Estimated by a model fitted to DFT

ML-predicted HSE06 run on diamond (C), F on C's site next to N on C's site (remark: shallow levels aren't counted) finished: (0/-1) level measured from the valence band maximum = 3.73 eV
ML-predicted HSE06 run on MgO (Fm-3m), single Ni atom replacing Mg directly beside the O vacancy finished: binding energy (positive if they attract) (Ni_Mg(-1) + v_O(0) → Ni_Mg–v_O(-1)) = 0.74 eV
surrogate HSE06 run on zinc-blende SiGe, 1NN complex of a single I atom replacing Ge with the P_Ge substitutional defect, an ordered alloy finished: energy lowering upon pairing, I_Ge(0) + P_Ge(+1) → I_Ge–P_Ge(+1) = 0.32 eV
ML-HSE06 run on zinc-blende GaAs (F-43m), complex of the Li interstitial and one Sc atom in place of a host Ga atom at nearest-neighbour separation finished: association energy for Sc_Ga(0) + Li_i(+1) → Sc_Ga–Li_i(+1) = 0.07 eV
surrogate HSE06 run on hafnon, HfSiO4, complex of a Mo atom occupying a Hf site and substitutional Mo on the Hf sublattice finished: binding energy (positive if they attract) (Mo_Hf(+2) + Mo_Hf(+2) → Mo_Hf–Mo_Hf(+4)) = -1.38 eV
ML-HSE06 run on 2H-WSe2 (P63/mmc), Ge on W's site next to La on W's site finished: binding energy (positive if they attract) (Fermi level at the conduction band's bottom) = -0.97 eV
ML-predicted HSE06 run on diamond-cubic Ge, H interstitial beside a Cl_Ge substitution (remark: shallow levels aren't counted) finished: location of ε(+1/0) above the valence band edge = 0.45 eV
ML-predicted HSE06 run on monoclinic ZrO2, In on Zr's site next to Mg on Zr's site (remark: shallow levels aren't counted) finished: ε(0/-1) above the valence band maximum = 1.01 eV